These calculated values have been blurred a little, so none is exact.

Our approximate r2SCAN meta-GGA estimate of the partitioning energy (bulk Al$_{0.5}$Ga$_{0.5}$As minus bulk GaAs) for Ge substituting for Al or Ga at the Al$_{0.5}$Ga$_{0.5}$As/GaAs(001) interface (1.56×10¹⁴ per cm²) is -0.03 eV.
Question: For In in place of Ge or Si at the interface of Si0.5Ge0.5 on Si(111) (1.95×10¹⁴ per cm²) (remark: the alloy is an ordered stand-in), what is the partitioning energy (bulk Si$_{0.5}$Ge$_{0.5}$ minus bulk Si) in approximate r2SCAN meta-GGA? Answer: about -0.31 eV.
System: the vacancy-indium pair (v$_\text{Ge}$–In$_\text{Ge}$) in Ge (germanium); functional: approximate HSE06 hybrid DFT; association energy for neutral pair from neutral constituents (positive means attraction): 2.05 eV.
Applied to the hydrogen-phosphorus pair (H$_\text{i}$–P$_\text{Si}$) in Si (silicon), approximate HSE06 hybrid DFT gives the association energy for E$_F$ at the CBM (positive means attraction) as 1.31 eV.
Entry for the vacancy-calcium pair (v$_\text{Ga}$–Ca$_\text{Ga}$) in GaN (gallium(III) nitride) (remark: the host may rearrange around Ca_Ga–v_Ga(0); the host may rearrange around Ca_Ga–v_Ga(-1); Ca_Ga–v_Ga can rearrange into a lower defect): approximate HSE06 hybrid DFT (1-/0) charge transition level below the CBM = about 1.8 eV.
The approximate r2SCAN meta-GGA number for the activation energy for diffusion (E$_a$) of platinum-vacancy-assisted migration of platinum-site nickel in Pt (platinum) is about 1.31 eV.
When calcium-vacancy-assisted migration of calcium-site zinc in fluorite-type calcium fluoride (#225, charge state -2) is treated with approximate HSE06 hybrid DFT, the highest TS energy among impurity hops is about 1.2 eV.
Entry for arsenic interstitial migration in orthorhombic disilicon dinitride oxide (#36, charge state -1): approximate r2SCAN meta-GGA upper bound on the migration barrier in the (1 0 0) plane = about 3.1 eV.
Within approximate HSE06 hybrid DFT, the association energy for neutral pair from neutral constituents (positive means attraction) for the silicon-aluminum pair (Si$_\text{N}$–Al$_\text{Si}$) in β-silicon nitride (#176) comes to about 3.5 eV.
If approximate r2SCAN+rVV10 with HSE06 band edges is used for CdI2 on Bi2Te2S (remark: this method failed a lab check: barrier for holes), the resulting hole barrier from Bi$_2$Te$_2$S into CdI$_2$ is about 0.51 eV.
The approximate r2SCAN meta-GGA result for the (2-/0) charge transition level above the VBM of the vacancy-carbon pair (v$_\text{N}$–C$_\text{B}$) in h-boron nitride (#194) (remark: C_B–v_N can rearrange into a lower defect) is about 3.23 eV.
Our approximate r2SCAN meta-GGA estimate of the upper bound on the 3D migration barrier for silver interstitial migration in β-gallium(III) oxide (#12, charge state +1) is about 2.6 eV.
As for Sb_Si at the a-Ti$_{0.50}$Si$_{0.50}$/Si contact (sample 14, plane 2, site 2, neighbours: 2 Ti, 3 Si), the change in n-type Schottky barrier height with approximate r2SCAN (VASP, relaxed, spin orbit: False) comes out at 0.06 eV.
Entry for the Se-for-Si substitution at plane 3, site 5 (4-fold coordinated by Si) in wide sample 7 of the a-Ti$_{0.50}$Si$_{0.50}$-on-Si contact: approximate HSE06 + SOC E$_{seg}$ relative to the bulk = about -1.5 eV.
The migration barrier along [0 0 1] for tantalum interstitial migration in zircon-type hafnium orthosilicate (#141, charge state +5), according to approximate r2SCAN meta-GGA, is about 0.9 eV.
Based on approximate r2SCAN+rVV10 with HSE06 band edges, the Schottky barrier height for holes for W(100) [Im-3m] deposited on SiO$_2$(001) [P4$_1$2$_1$2] (remark: this method failed a lab check: a barrier's change between two metals on one substrate) is estimated at about 4.98 eV.
Approximate r2SCAN meta-GGA | sulfur interstitial migration in α-quartz silicon dioxide (#154, charge state -2) | migration barrier along [0 0 1] | about 0.6 eV
If approximate r2SCAN (Ansatz, on a learned potential's structure, mesh ang: 32) is used for Σ9(221) Rh GB + F_Rh (loose site), the resulting segregation energy per point defect is about -2.0 eV.
